Machine-learning estimates, not calculations

| Crystal | Functional | Remark | Work of separation (WoS) [J/m²] |
|---|---|---|---|
| NdSe (100)/MgMoN2 (0001) | ML-estimated r²SCAN+rVV10 | this method failed a lab check: work of separation | 1.46 |
| FeNi3 (110)/K2S3 (100) | ML-estimated r²SCAN+rVV10 | this method failed a lab check: work of separation | 1.98 |
| CdZnTe2 (001) [zincblende (100)]/CuSbS2 (001) | ML-estimated r²SCAN+rVV10 | - | 0.48 |
| NiSb (10-10)/BiOF (001) | ML-estimated r²SCAN+rVV10 | this method failed a lab check: work of separation | 0.25 |
| Fm-3m GeTe(100) on F-43m GaSb(110) | ML-estimated r²SCAN+rVV10 | - | 0.6 |
| AuZn (111)/FeNi3 (111) | ML-estimated r²SCAN+rVV10 | - | 3.12 |
| Cmcm BaPd(010) on P6/mmm TaB2(0001) | ML-estimated r²SCAN+rVV10 | - | 1.87 |
| RbMnF3 (100)/Ba2MgWO6 (100) | ML-estimated r²SCAN+rVV10 | - | 2.07 |
| Ta3B2 (111)/HoRh (100) | ML-estimated r²SCAN+rVV10 | - | 4.92 |
| Ti5Se4 (110)/RbBr (100) | ML-estimated r²SCAN+rVV10 | this method failed a lab check: work of separation | 0.34 |
| Nb3Sn (100)/ZnGeP2 (100) | ML-estimated r²SCAN+rVV10 | this method failed a lab check: work of separation | 3.19 |
| BAsO4 (100)/BPO4 (100) | ML-estimated r²SCAN+rVV10 | - | 1.56 |
| Au (110)/Ba2CaWO6 (101) | ML-estimated r²SCAN+rVV10 | this method failed a lab check: work of separation | 0.95 |
| NbPd3 (112)/ZrW2 (111) | ML-estimated r²SCAN+rVV10 | - | 4.73 |
| LaRu2 (100)/Zr5Al3C (10-10) | ML-estimated r²SCAN+rVV10 | - | 3.53 |
| P63/mmc V2AlC(0001) on F-43m AlSb(111)B | ML-estimated r²SCAN+rVV10 | this method failed a lab check: work of separation | 3.29 |